Surrogate-model predictions

Task: estimate the estimated r2SCAN+rVV10 result for orthorhombic FeAl3Si2(001) deposited on bcc Cs(110).
Answer: W_sep 1.08 J m⁻²

Task: estimate the estimated r2SCAN+rVV10 result for cubic LaRh2(100) deposited on cubic YB12(100).
Answer: W_sep 3.6 J m⁻²

Task: estimate the estimated r2SCAN+rVV10 result for rhombohedral Sr2NI(11-20) deposited on orthorhombic SnS(100).
Answer: W_sep 0.63 J m⁻²

Task: estimate the estimated r2SCAN+rVV10 result for WC-type MoP(10-10) deposited on D03 Fe3Si(100).
Answer: W_sep 4.22 J m⁻²

Task: estimate the estimated r2SCAN+rVV10 result for Pnma Ba3GeO(010) on P-3m1 Ho2O2Se(01-11).
Answer: W_sep 1.09 J m⁻²

Q: What does estimated r2SCAN+rVV10 give for tetragonal Co2B(101) deposited on monoclinic Ni3Sn4(100)?
A: The W_sep is 3.57 J m⁻².

Q: What does estimated r2SCAN+rVV10 give for trigonal Pr2O3(0001) deposited on orthorhombic Ag3AsS4(010)?
A: The W_sep is 1.04 J m⁻².

Task: estimate the estimated r2SCAN+rVV10 result for hexagonal CrSb(10-10) deposited on orthorhombic RuSb2(010) (remark: this method failed a lab check: work of separation).
Answer: W_sep 1.41 J m⁻²